Cu3MoO6 [P4/n], neutral Mo vacancy, Mo-rich / ML-r2SCAN meta-GGA / defect formation energy: 10.81 eV
monoclinic La4GaSe2S [P2/m], neutral vacant sulfur site, S-rich / ML-r²SCAN+rVV10 / defect formation energy: 5.44 eV
triclinic MgMn2O3 [P1], neutral vacant oxygen site, O-rich / ML-r²SCAN+U / defect formation energy: 5.46 eV
monoclinic MnPtPaO6 [C2/c], neutral vacant platinum site, Pt-rich / ML-r²SCAN+U / defect formation energy: 4.11 eV